Surrogate-model predictions for real and hypothetical materials (not first-principles results).

Task: estimate the ML-r2SCAN+rVV10 result for monolayer GaS on ZrC(100).
Answer: Wad (unrelaxed) 0.50 J/m2

Task: estimate the ML-r2SCAN+rVV10 result for monolayer ZrS3 on Au(110).
Answer: Wad (unrelaxed) 0.71 J/m2

Q: What does ML-r2SCAN+rVV10 give for the TiTe2–SnS monolayer interface?
A: The Wad (unrelaxed) is 0.33 J/m2.

Task: estimate the ML-r2SCAN+rVV10 result for the Cu(110)–WSSe monolayer (Se side down) interface.
Answer: Wad (unrelaxed) 0.87 J/m2

Task: estimate the ML-r2SCAN+rVV10 result for the Pt3Sn(111)–h-BN monolayer interface.
Answer: Wad (unrelaxed) 0.42 J/m2

Task: estimate the ML-r2SCAN+rVV10 result for the ZrTe2–PdS2 monolayer interface.
Answer: Wad (unrelaxed) 0.26 J/m2

Task: estimate the ML-r2SCAN+rVV10 result for the Pt(100)–BiOCl monolayer interface.
Answer: Wad (unrelaxed) 0.65 J/m2

Q: What does ML-r2SCAN+rVV10 give for the PtTe–InSe monolayer interface?
A: The Wad (unrelaxed) is 0.31 J/m2.

Task: estimate the ML-r2SCAN+rVV10 result for the NbC(100)–HfS2 monolayer interface.
Answer: Wad (unrelaxed) 0.94 J/m2

Q: What does ML-r2SCAN+rVV10 give for the Ti2CCl2–GeS monolayer interface?
A: The Wad (unrelaxed) is 0.25 J/m2.

Q: What does ML-r2SCAN+rVV10 give for the VN(100)–GaS monolayer interface?
A: The Wad (unrelaxed) is 0.49 J/m2.

Q: What does ML-r2SCAN+rVV10 give for monolayer BiOBr on VTe2?
A: The Wad (unrelaxed) is 0.23 J/m2.